Surrogate-model predictions (not simulated directly)

Formula  Symmetry  Method  Elastic constant (C66) [GPa]
CoNi6In  P4/mmm  ML-r2SCAN  119.5
orthorhombic SnAg2MgSe4  Ama2, No. 40  ML-r2SCAN+rVV10  13.0
tetragonal Pt4Mg5  I4/mmm, No. 139  ML-r2SCAN  48.4
monoclinic ZrSnSc2P4  P2/m, No. 10  ML-r2SCAN  59.4